Estimates for ideal, clean interfaces

compound; method; remark; result
palmierite-type Ba₃P₂O₈ (0001) with a MAX-phase Zr₂InN (0001) overlayer; ML-estimated r2SCAN+rVV10; this method failed a lab check: work of separation; interface separation energy 0.4 J m⁻²
Fm-3m Yb(100) on Pm-3m ScAl3(100); ML-estimated r2SCAN+rVV10; -; interface separation energy 2.1 J m⁻²
rhombohedral Ga₂O₃ (011̄2) with a tetragonal Pd₄S (001) overlayer; ML-estimated r2SCAN+rVV10; this method failed a lab check: work of separation; interface separation energy 1.9 J m⁻²
Im-3m K(110) on I41/amd Sn(110); ML-estimated r2SCAN+rVV10; -; interface separation energy 0.9 J m⁻²
P63/mmc NiAs(10-11) on Fm-3m ErSb(100); ML-estimated r2SCAN+rVV10; -; interface separation energy 1.6 J m⁻²
Fm-3m CoSi2(110) on F-43m AlP(100); ML-estimated r2SCAN+rVV10; this method failed a lab check: work of separation; interface separation energy 2.2 J m⁻²
chalcopyrite MgGeP₂ (101) with an ε-GaSe (0001) overlayer; ML-estimated r2SCAN+rVV10; -; interface separation energy 0.3 J m⁻²
CoAl(110) on WC-ended W2C(110) (ζ-Fe2N structure); ML-estimated r2SCAN+rVV10; this method has passed no lab check, and failed one on pairs that react; work of interfacial separation per unit area 3.8 J m⁻²
R-3m MgCN2(01-12) on Cmc21 Si2N2O(110); ML-estimated r2SCAN+rVV10; -; interface separation energy 1.3 J m⁻²
cubic Rb₂SnCl₆ (110) with a B2 LiTl (100) overlayer; ML-estimated r2SCAN+rVV10; this method failed a lab check: work of separation; interface separation energy 1.4 J m⁻²
cubic TiPtSn (110) with an orthorhombic Pd₃S (110) overlayer; ML-estimated r2SCAN+rVV10; this method failed a lab check: work of separation; interface separation energy 3.1 J m⁻²
Fm-3m KH(110) on Fm-3m K2Se(110); ML-estimated r2SCAN+rVV10; -; interface separation energy 0.6 J m⁻²
tetragonal Pt₂Si (100) with a hexagonal LiPd (101̄0) overlayer; ML-estimated r2SCAN+rVV10; -; interface separation energy 3.1 J m⁻²
hexagonal Cr₂AlC (0001) with a cubic SrHg (111) overlayer; ML-estimated r2SCAN+rVV10; -; interface separation energy 2.2 J m⁻²
cubic KCl (100) with a hexagonal Ti₂InN (0001) overlayer; ML-estimated r2SCAN+rVV10; this method failed a lab check: work of separation; interface separation energy 0.4 J m⁻²
P42/mnm RuO2(100) on Fm-3m CaF2(110); ML-estimated r2SCAN+rVV10; this method failed a lab check: work of separation; interface separation energy 0.7 J m⁻²
trigonal SrMg₂As₂ (101̄1) with a hexagonal CrSb (101̄0) overlayer; ML-estimated r2SCAN+rVV10; this method failed a lab check: work of separation; interface separation energy 0.4 J m⁻²
delafossite-structured PtCoO₂ (011̄2) with a Li (110) overlayer; ML-estimated r2SCAN+rVV10; this method has passed no lab check, and failed one on pairs that react; work of interfacial separation per unit area 2.7 J m⁻²
trigonal Ta₂C (0001) with a trigonal ZrTe₂ (0001) overlayer; ML-estimated r2SCAN+rVV10; -; interface separation energy 1.5 J m⁻²
Pbcn MgNb2O6(100) on Immm RbO(011); ML-estimated r2SCAN+rVV10; -; interface separation energy 1.2 J m⁻²
tetragonal ZnGeAs₂ (100) with a tetragonal K₂MgH₄ (001) overlayer; ML-estimated r2SCAN+rVV10; -; interface separation energy 0.7 J m⁻²
hexagonal Ti₂AlC (0001) with a hexagonal Ru (0001) overlayer; ML-estimated r2SCAN+rVV10; -; interface separation energy 5.6 J m⁻²
R-3m TlBiS2(0001) on Fm-3m Rb2O(111); ML-estimated r2SCAN+rVV10; -; interface separation energy 0.6 J m⁻²
monoclinic LaTaO₄ (001) with a cubic ThN (100) overlayer; ML-estimated r2SCAN+rVV10; this method failed a lab check: work of separation; interface separation energy 1.6 J m⁻²
Fm-3m Tl2PtCl6(100) on I-42m Zr3GeO8(001); ML-estimated r2SCAN+rVV10; -; interface separation energy 0.3 J m⁻²
tetragonal CaMoO₄ (101) with a hexagonal Ti (101̄0) overlayer; ML-estimated r2SCAN+rVV10; this method failed a lab check: work of separation; interface separation energy 2.5 J m⁻²
cubic PbS (110) with a tetragonal NbP (101) overlayer; ML-estimated r2SCAN+rVV10; this method failed a lab check: work of separation; interface separation energy 1.4 J m⁻²
orthorhombic Fe₃C (110) with a hexagonal Ta₂GaC (0001) overlayer; ML-estimated r2SCAN+rVV10; -; interface separation energy 4.8 J m⁻²
tetragonal TiAl (001) with a fcc Cu (110) overlayer; ML-estimated r2SCAN+rVV10; -; interface separation energy 4.1 J m⁻²
rhombohedral SnSb₂Te₄ (0001) with a B1 LiF (100) overlayer; ML-estimated r2SCAN+rVV10; -; interface separation energy 0.2 J m⁻²
SnSe (100) [Pnma] with an α-Tl (0001) overlayer; ML-estimated r2SCAN+rVV10; this method failed a lab check: work of separation; interface separation energy 0.6 J m⁻²
hexagonal close-packed Os (101̄0) with a hexagonal Ti₂AlC (0001) overlayer; ML-estimated r2SCAN+rVV10; -; interface separation energy 5.9 J m⁻²